Surrogate-model predictions (not calculations):

CaAuZn in Imm2
functional: ML-r²SCAN
E_f: -0.66 eV/atom